Estimated by a model fitted to DFT

{"compound": "BaB2Se6(001) (Cmce)/ZnSnP2(110) (I-42d) interface", "method": "ML-estimated r2SCAN+rVV10", "work of separation [J/m²]": 0.3}
{"compound": "Cu(110) (Fm-3m)/ScGe(111) (Cmcm) interface", "method": "ML-estimated r2SCAN+rVV10", "work of separation [J/m²]": 2.4}
{"compound": "Al(100) (Fm-3m)/GaSb(110) (F-43m) interface", "method": "ML-estimated r2SCAN+rVV10", "remark": "this method failed a lab check: work of separation", "work of separation [J/m²]": 1}
{"compound": "Ti2GaN(0001) (P63/mmc)/V3B4(001) (Immm) interface", "method": "ML-estimated r2SCAN+rVV10", "work of separation [J/m²]": 4.8}
{"compound": "CuZn(110) deposited on Al2O3(01−12) (corundum structure)", "method": "ML-estimated r2SCAN+rVV10", "remark": "this method failed a lab check: a work of adhesion's change between two substrates", "work of separation [J/m²]": 1}
{"compound": "SrSnO3(001) (Pnma)/CoAl2O4(110) (Fd-3m) interface", "method": "ML-estimated r2SCAN+rVV10", "work of separation [J/m²]": 3.1}
{"compound": "Pt2Si3(10-10) (P63/mmc)/ZrTe(10-10) (P-6m2) interface", "method": "ML-estimated r2SCAN+rVV10", "work of separation [J/m²]": 0.8}
{"compound": "Y3Ge4(001) (Cmcm)/MgAu(100) (Pm-3m) interface", "method": "ML-estimated r2SCAN+rVV10", "work of separation [J/m²]": 2}